Predictions of a model fitted to DFT for known or invented materials

## Ca2SrWO6 in Fm-3m, (111) face
an ML model of the study of adsorption in HSE06+D4 (starting from r2SCAN's structures) results
adsorption energy of F by HSE06+D4: 0.30 eV

## Ba2MgSi2O7 in C2/c, Sc on Ba's site
ML-hybrid DFT (HSE06) results
remark: further charges may be stable
transition level above valence band (0/-1): 6.02 eV